## K$_{2}$PdCl$_{6}$(110) (Fm$\bar{3}$m) grown on Ar(111) (Fm$\bar{3}$m)
ML-r²SCAN+rVV10 results
remark: this method failed a lab check
ideal work of separation: 0.12 J m⁻²